ML-r2SCAN+rVV10 predicts that AgCdBS3 (Cc, monoclinic) has a calculated density of 4.56 g/cm^3.